# Neural-network predictions for materials that may not exist

Task: estimate the ML-r2SCAN+rVV10 result for BiIn6S5 in C2/m.
Answer: plasma frequency ωp 3.6 eV

Q: What does ML-DFT (r2SCAN) give for GaAu2Mg5 in Pbam?
A: The plasma frequency ωp is 5.4 eV.

Task: estimate the ML-DFT (r2SCAN) result for Ba2SrAl3Zn9Ga6 in C2/m.
Answer: plasma frequency ωp 4.0 eV

Task: estimate the ML-DFT (r2SCAN) result for Zn2Pt2Mg3 in C2/m.
Answer: plasma frequency ωp 6.1 eV

Task: estimate the ML-DFT (r2SCAN) result for AlLu2Si2 in Immm.
Answer: plasma frequency ωp 4.5 eV

Task: estimate the ML-DFT (r2SCAN) result for TiGeN in C2/m.
Answer: plasma frequency ωp 5.1 eV

Task: estimate the ML-DFT (r2SCAN) result for CaGe3P8Pt28 in I-42m.
Answer: plasma frequency ωp 2.6 eV

Q: What does ML-DFT (r2SCAN) give for TiV2PdN in P4/mmm?
A: The plasma frequency ωp is 2.5 eV.

Q: What does ML-DFT (r2SCAN) give for Ni2BaGe2 in I4/mmm?
A: The plasma frequency ωp is 4.5 eV.

Q: What does ML-DFT (r2SCAN) give for Au4Pt9Pd3In16La8 in Pm?
A: The plasma frequency ωp is 3.2 eV.

Task: estimate the ML-DFT (r2SCAN) result for Mg3Sn3Si8 in Cmmm.
Answer: plasma frequency ωp 3.6 eV

Q: What does ML-DFT (r2SCAN) give for La2IrSnIn in P6/mmm?
A: The plasma frequency ωp is 3.1 eV.

Task: estimate the ML-DFT (r2SCAN) result for ZnMn3N2 in P63/mmc.
Answer: plasma frequency ωp 2.6 eV

Q: What does ML-DFT (r2SCAN) give for Au5Cu4Pt in P4/mmm?
A: The plasma frequency ωp is 7.2 eV.

Task: estimate the ML-DFT (r2SCAN) result for Ni3YbC in Pm-3m.
Answer: plasma frequency ωp 2.7 eV

Task: estimate the ML-DFT (r2SCAN) result for Au2NiSr8 in I4/mmm.
Answer: plasma frequency ωp 2.2 eV